Estimates, from a fitted model

Columns: ML-estimated workfunction [electronvolts]; ML-estimated Vickers hardness [GPa]; ML-estimated room-temperature thermal conductivity [W/(m K)]; ML-estimated formation enthalpy [eV/atom]; ML-estimated melting point T_m [K]
Ni19Si12 4.89 8.4 20 -0.49 1439
Ca3HgO 3.19 3.13 12 -1.52 1374
Ho2N3 3.18 12.8 4.8 -1.46 1903
LuRe6 3.87 8.7 15 -0.06 2878
Y0.25Sr0.75B6 2.93 29.0 15 -0.43 2708
CrN2 4.38 26.4 56 -0.38 1895
PB4 5.62 30.1 90 -0.37 2381
BaFe1.76Co0.24As2 3.15 3.94 2.0 -0.64 1513
Nb0.9Ni0.1C0.96 4.20 24.3 22 -0.61 2835
Mo2Si 4.51 12.4 20 -0.37 2438
GdAl0.5Si1.5 3.84 5.4 13 -0.68 1659
BaFe1.93Co0.07P2 3.28 5.3 3.7 -0.85 1656
Y3MnO 3.19 4.64 2.3 -1.29 1547
Cs2AgBi0.45Sb0.55Br6 5.01 0.75 0.33 -1.24 809
YLuO3 3.96 9.0 4.7 -3.92 2587
InFe 4.04 3.63 10 0.02 1209
Cd0.96Zn0.04S 4.89 1.20 8 -0.79 1623
Nd0.1Gd0.9 3.08 0.73 6.2 -0.10 1434
TlSn2 4.10 0.66 20 -0.01 471
CuGa(TaS3)2 5.23 3.48 1.8 -0.95 1311
TaO1.41Ir0.59 4.37 13.6 16 -1.88 2184
Ba2PrAl0.97Te5Ga0.03 (Cmc2_1) 4.54 1.96 0.54 -1.53 1400
YPtIn2Zn2 4.12 3.66 30 -0.63 1316
F 6.54 0.52 2.3 -0.22 78.0
Li3BAs2 3.76 3.37 4.9 -0.46 1006
Al6Si21Ru10 4.67 10.2 13 -0.49 1602
LuFeS3 4.68 3.22 1.9 -1.41 1491
Zn2MnO3 (C2/m) 4.57 5.2 4.9 -1.89 1727
PrW5.79V0.08 3.07 8.3 19 0.10 2688
Ti0.85W0.15C 4.18 32.6 30 -0.87 3140
Zn1.06Sn0.94As2 4.71 4.58 5.6 -0.25 1076
HfS0.7Se1.3 5.35 2.19 5.2 -1.59 1649